ML estimates for possibly hypothetical materials.

## Mg12Be5Ag8Pt10 (P4/mmm, #123)
ML-r²SCAN results
states at Fermi level with spin-orbit coupling: 0.242 per eV per atom

## C15H10BrClO (P-1)
ML-r2SCAN+rVV10 results
elastic constant (C13): 8 GPa